Estimates, from a fitted model

RbBiSeCl2O4 [#19] is described by an ML-estimated volume per atom V₀ of 22 Å³/atom. Ta2PbS6 is described by an ML-estimated thermal conductivity λ of 2.4 W/(m K). Co0.3Mn0.7S2 is described by an ML-estimated fundamental band gap of 1.31 electron-volts. TeMo2 is described by an ML-estimated longitudinal sound velocity of 4.02 km/s. EuLu2S4 is described by an ML-estimated fundamental band gap of 2.06 electron-volts. InYZnO4 is described by an ML-estimated electron effective mass of 0.30 m₀. EuZnSO is described by an ML-estimated thermal conductivity λ of 1.6 W/(m K). As2Cu3O2Sr2 is described by an ML-estimated characteristic Debye temperature of 285 K. TmTiTaO6 is described by an ML-estimated ε_0 of 28.5. barium digermanate (BaGe2O5) is described by an ML-estimated volume modulus of 90 gigapascals. Te2Au5Cl23 is described by an ML-estimated enthalpy of formation of -0.57 eV atom⁻¹. HZr2N3 [#14] is described by an ML-estimated volume per atom V₀ of 10.4 Å³/atom. EuRh1.94Ru0.06 is described by an ML-estimated volume per atom V₀ of 17.9 Å³/atom. Pd2Lu3Ge3 is described by an ML-estimated highest zone-center phonon frequency of 239 cm⁻¹. CsZn2AsO5 is described by an ML-estimated highest zone-center phonon frequency of 938 cm⁻¹. Si0.61Ge0.39 is described by an ML-estimated fundamental band gap of 1.15 electron-volts.